Approximate values: calculated results with some random noise added.

Within approximate r²SCAN+rVV10 with HSE06 band edges, the conduction offset (film less substrate) for the P-43m Cu3TaS4(100)/C2/c Bi2Ti4O11(100) interface comes to 0.6 eV.
For a system consisting of a hafnium–oxygen defect pair (Hf_Al–O_i) in corundum (Al2O3), the approximate DFT-r2SCAN binding energy (positive if they attract) (Hf_Al(+1) + O_i(-2) → Hf_Al–O_i(-1)) is 2.5 eV.
The approximate DFT-r2SCAN functional places the binding energy (positive if they attract) (N_O(0) + v_O(+2) → N_O–v_O(+2)) for a nitrogen–vacancy defect pair (N_O–V_O) in quartz (SiO2) (P3221) (remark: N_O–v_O(+2) has rearranged away from the named sites) at 0.73 eV.
In this work, the upper bound on the migration barrier (in all three dimensions) for Sn migration by the interstitial mechanism in La2O3 (P-3m1, hexagonal, charge +4) at the approximate DFT-r2SCAN level is 2.99 eV.
For the R-3m CdCN2(01-12)/I4/mmm Ba4Sb2O(001) interface, we find the approximate r²SCAN+rVV10 with HSE06 band edges conduction offset (film less substrate) to be 1.35 eV.
Approximate r²SCAN with HSE06 band edges hole barrier for the interface between Be and AlSb(110) (remark: this method failed a lab check: a barrier's change between two contacts on one III–V crystal; this method failed a lab check: a barrier's change between two nitrides or other such compounds on Si or Ge): about 1.13 eV.
The approximate DFT-r2SCAN functional places the solute-vacancy binding energy (positive if they attract) for Zr migration by the vacancy mechanism in Al (Fm-3m, fcc, on Al's site, paired with a vacancy of Al) at about 0.1 eV.
Approximate DFT-HSE06 predicts the binding energy (positive if they attract) (between neutral defects) for a phosphorus–fluorine defect pair (P_Si–F_i) in α-quartz SiO2 (P3221) (remark: P_Si–F_i(0) is lower with its parts further apart; F_i can rearrange into a lower defect) to be 5.3 eV.
